# Surrogate-model predictions for real and hypothetical materials

crystal  symmetry  case  theory  remark  result
TaMoC2  P4/nmm  (001) surface  ML-r²SCAN  -  ΔE_O* (r2SCAN) 0.07 eV
Al₃Sc(111)/rutile-structured SiO₂(100)  -  -  ML-r2SCAN+rVV10  this method failed a lab check  work of separation 0.32 J/m²
MgSe  P6₃/mmc  Br atom occupying a Se lattice site (BrSe)  an ML model of the study of a defect (r2SCAN+rVV10, against HSE06's band edges)  further charges may be stable  formation energy of the defect with the Fermi level at mid-gap, under growth conditions that favour it -0.51 eV
rhombohedral CuGaO₂(112̄0)/trigonal Sm₂O₂S(0001) heterointerface  -  -  ML-r2SCAN+rVV10 with HSE06 band edges  4f levels left out  ΔE_v (CuGaO₂ relative to Sm₂O₂S) 0.89 eV
Ba₂Ge₃Nb₄O₁₈(100)  P2₁/c  -  ML-RPBE  -  DFT-RPBE adsorption energy E_ads of N 2.66 eV
Ca₁₂Th₃Zn₂In₃Ge₂Ir₃  I4/mmm  -  ML-r²SCAN  -  intraband plasma frequency 2.19 eV
a-S-Sn (44 at.% Sn, balance S)  -  -  ML-r2SCAN+rVV10  a learned potential made the glass  ΔE_form -0.33 eV per atom
a-Te₃₀.₈B₅O₅₄.₆N₉.₆  -  -  ML-r2SCAN with HSE06's shift  a learned potential made the glass; this method failed a lab check  estimated Tauc optical gap 3.25 eV
Zn2In2S5  C2  -  ML-r2SCAN+rVV10  -  mean κ_lat at room temperature with no phonon–isotope scattering (r2SCAN phonon BTE) 7.0 W/(m K)
Ca₄Mn₃AlO₁₀  Pm  -  ML-r2SCAN+U  -  estimated energy gap 0.89 eV
Zr₂Sn  Pnma  -  ML-r²SCAN  -  intraband plasma frequency 2.33 eV
Sc₆GaS₄  Cmcm  -  ML-PBEsol  -  bulk modulus 98 GPa
PtPbO₂  P6₃/m  -  ML-r2SCANh  -  estimated energy gap 1.39 eV
NbO(AsO₄)  Pnma  (014) facet  ML-r²SCAN  -  ionization potential 8.15 eV
a-Al-Y-Ta-O (cation ratio Al:Y:Ta = 42:40:18)  -  -  ML-r2SCAN+rVV10  a learned potential made the glass  ΔE_form -3.47 eV per atom
double-layer ZnAsSe₃  -  -  ML-r2SCAN+rVV10  this method failed a lab check  work of separation 0.275 J/m²